Surrogate-model predictions

{"formula": "film of hexagonal WN(0001) on B1 MgO(100)", "xc": "ML-estimated r2SCAN+rVV10", "remark": "this method failed a lab check: work of separation", "interface separation energy [J/m^2]": 1.18}
{"formula": "C2/m Ta2Te3(20-1) on Im-3m K(110)", "xc": "ML-estimated r2SCAN+rVV10", "interface separation energy [J/m^2]": 0.84}
{"formula": "film of cubic HfRu(100) on pyrite-type PdSb2(110)", "xc": "ML-estimated r2SCAN+rVV10", "interface separation energy [J/m^2]": 3.39}
{"formula": "film of tetragonal WSi2(101) on hexagonal NiAs(10-11)", "xc": "ML-estimated r2SCAN+rVV10", "interface separation energy [J/m^2]": 2.6}
{"formula": "film of pyrite-type PdSb2(111) on MoSi2-type OsAl2(110)", "xc": "ML-estimated r2SCAN+rVV10", "remark": "this method failed a lab check: work of separation", "interface separation energy [J/m^2]": 2.66}
{"formula": "P63/mmc Os(10-10) on P4/mmm MnPt(001)", "xc": "ML-estimated r2SCAN+rVV10", "interface separation energy [J/m^2]": 5.11}
{"formula": "film of B2 TmTl(111) on trigonal CaMg2Sb2(0001)", "xc": "ML-estimated r2SCAN+rVV10", "remark": "this method failed a lab check: work of separation", "interface separation energy [J/m^2]": 1.21}
{"formula": "Fm-3m Yb(111) on Pm-3m VIr3(100)", "xc": "ML-estimated r2SCAN+rVV10", "interface separation energy [J/m^2]": 3.32}